Formula & Method & E_c − E_F at the interface [eV] \\
\hline
Na(110) on YTaO4(010) (M′-fergusonite structure) & ML-r2SCAN+rVV10 with HSE06 band edges & 0.49 \\